The following values are all machine-learning estimates of the named functional's results, rather than calculations or measurements. Some random noise has been added.

In this work, the pair dissociation energy (energy needed to split the neutral pair into isolated neutral defects) for an empty F lattice site directly beside Mg on the Ca sublattice in CaF2 at the ML-HSE06 level is 0.4 eV.
The short answer is that the ML-HSE06 binding energy (neutral pair relative to its separate neutral parts, positive if bound) for one Na atom in place of a host Zr atom with a single O vacancy as its nearest neighbour in ZrSiO4 (I41/amd) is 7.8 eV.
We report the ML-HSE06 defect-pair binding energy (all species neutral, positive for attraction) for bulk 2H-WSe2 with a single Fe atom replacing W sitting right next to the O-on-Se substitution as 0.0 eV.
The ML-HSE06 prediction for the pair dissociation energy (energy needed to split the neutral pair into isolated neutral defects) of interstitial Zn and an extra Pd atom between lattice sites in adjacent positions in the quartz-type GeO2 lattice is 1.8 eV.
Question: For the 1NN complex of substitutional Ge on the Al site with a single F interstitial in zinc-blende AlAs (remark: all defects neutral), what is the pairwise binding energy in ML-HSE06? Answer: 1.7 eV.
At the ML-HSE06 level, the neutral-pair binding energy (positive when the pair is more stable than its separate neutral parts) for As on the O sublattice paired with Cr on the Si sublattice at nearest-neighbour distance in orthorhombic Si2N2O is about 2.0 eV.
Within the ML-HSE06 approximation, the neutral-state binding energy for a vacant O site and a single W interstitial in adjacent positions in the Sc2O3 lattice takes the value 1.1 eV.
In the case of P on the O sublattice next to the O monovacancy in LaAlO3 (R-3c) (remark: all defects neutral), the binding energy from ML-HSE06 is 3.6 eV.
The entry for an interstitial Pd atom directly beside one Fe atom in an interstitial position in BAs (F-43m) (remark: all defects neutral) records the ML-HSE06 pairwise binding energy as 1.20 eV.
